A fitted model's guesses for known or invented materials (not first-principles results).

[ML-r2SCAN] Mg12ZnSn6Ir2Rh3 in P-42m, no. 111: lowest volume plasmon energy Ep = 14.5 eV